Crystal, Symmetry, Case, Theory, Remark, Result
BeB9O13(OH)3, "P1, triclinic", "Be vacancy hopping, ion charge: 3, path: the easiest", ML-HSE06 on a learned potential's paths, -, migration barrier 2.06 eV
SnPtSi, "I4_1md, tetragonal", (110) face, ML-r2SCAN, -, E_surf 0.80 J/m2
amorphous Hf26.5Y4.1Zr3.4O66, -, -, ML-r²SCAN+rVV10, a learned potential made the glass, formation energy -3.75 eV/atom
CdTeO3, "Pnma, orthorhombic", -, ML-r2SCAN, -, average linear thermal expansion coefficient at 300 K 12.6 ppm/K
Ca2Ir2Si2C, "C2/m, monoclinic", -, ML-r2SCAN, -, plasma energy ħω_p 3.33 eV
CuGaO, "P4/nmm, tetragonal", "V_O[0], in the oxygen-rich limit", ML-r2SCAN, -, defect formation enthalpy ΔHf 3.58 eV
"amorphous Si–Al–O–N (22.2 at.% Si, 17.4 at.% Al, 40.5 at.% O and 19.9 at.% N)", -, -, ML-HSE06, a learned potential made the glass, predicted Eg (with band tails) 4.50 eV
Fd-3m ZnAl2O4(100) on top of Fd-3m Ge(110), -, -, ML-r²SCAN+rVV10 with HSE06 band edges, -, VBM of ZnAl2O4 relative to Ge -3.99 eV
KCaNb2O6F, "Immm, orthorhombic", -, ML-r2SCAN, -, ε_inf 3.73
Pmc2_1 AlGaN2(010) [wurtzite (10-10)]/4H SiC(11-20) interface, -, -, ML-r²SCAN+rVV10, this method failed a lab check, ideal work of separation (W_sep) 3.68 J/m2
Ca3Ta4Sb3As9Ru2, "P4/nmm, tetragonal", -, ML-PBEsol + SOC, -, ρ(300 K) 49 micro-ohm cm
amorphous Si18.5Al14.5La3.3O63.7, -, -, ML-r2SCAN, a learned potential made the glass, formation energy -3.07 eV/atom
DyPS4, I41/acd, "Cl on S's site, in the growth that favours it most", ML-r²SCAN with HSE06 band edges, further charges may be stable, ΔHf (EF = E_VBM + Eg/2) 1.18 eV
Cmcm CaPtO3(110) on Ia-3 La2O3(110), -, -, ML-r²SCAN+rVV10, this method failed a lab check, ideal work of separation (W_sep) 2.11 J/m2
AlxGa1−xAs (x = 0.125)/Ge heterojunction (substrate: GaAs(001)), -, -, ML-HSE06 + SOC, this method failed a lab check, CBM of Ge relative to Al0.125Ga0.875As -0.06 eV
K3Ti8In3B8N12, "I4/m, tetragonal", -, ML-r2SCAN, -, bulk modulus 96 GPa
In in Cu at 400 K, -, -, ML-r2SCAN, -, free energy of solute segregation to grain boundaries -0.58 eV
Li2Ti2O5, "Ima2, orthorhombic", (001) face, ML-r2SCAN, -, E_surf 0.91 J/m2
I4/mcm Ta2B(101)/Fm-3m PbS(110) Schottky contact, -, -, ML-r²SCAN+rVV10 with HSE06 band edges, this method failed a lab check, electron barrier height -0.10 eV
SrSiF6, "R-3, rhombohedral", 300 K, ML-r2SCAN, -, lattice thermal conductivity without isotope scattering 1.40 W m⁻¹ K⁻¹
4H-SiC–a-HfO1.29Mg0.14 interface, -, -, ML-r²SCAN with hybrid band edges, a learned potential made the glass; this method failed a lab check, conduction band offset (Hf1O1.29Mg0.14 relative to 4H-SiC) 0.46 eV
PdSn3–3C-SiC(100) interface, -, -, ML-r²SCAN with HSE06 band edges, this method failed a lab check, electron barrier height 0.53 eV
MoTaFe glass (atomic ratio Mo:Ta:Fe = 70:23:7), -, -, ML-r2SCAN, a learned potential made the glass, mass density (ρ) 11.53 g/cm3
Ca3Co2W4F18, "Cmcm, orthorhombic", 300 K, ML-r²SCAN+U, -, lattice thermal conductivity without isotope scattering 2.13 W m⁻¹ K⁻¹
W(110)–YOF(0001) (rhombohedral oxyfluoride type) interface, -, -, ML-r²SCAN+rVV10, this method failed a lab check, separation work 0.57 J/m2
CdZn3(AgH2)2F6, "Pmn2_1, orthorhombic", (100) face, ML-r2SCAN, -, VBM depth below vacuum 6.14 eV
Eu2Te2MoWO12, P-1, -, ML-r2SCAN, without LO-TO splitting, highest phonon wavenumber at q = 0 (without LO–TO splitting) 879 cm^-1
FeCoNbTa glass (atomic ratio Fe:Co:Nb:Ta = 57:25:9:9), -, -, ML-r2SCAN, a learned potential made the glass; the modulus is about 15% above a fully relaxed glass's, Young's modulus E 152 GPa
"amorphous HfN (atomic ratio Hf:N = 65:35, 2.301 g/cm3)", -, -, ML-r2SCAN, a learned potential made the glass, static relative permittivity 17.0
YCoO3, "R-3c, rhombohedral", -, ML-r²SCAN+U, without LO-TO splitting, highest phonon wavenumber at q = 0 (without LO–TO splitting) 707 cm^-1
KSb, "P2_1/c, monoclinic", Te_Sb, ML-r²SCAN+rVV10 with HSE06 band edges, further charges may be stable, trap level Et − Ev (+1/0) 0.61 eV
Hf2TiZn6, "P6/mmm, hexagonal", -, ML-r2SCAN, -, predicted band gap Eg 0.00 eV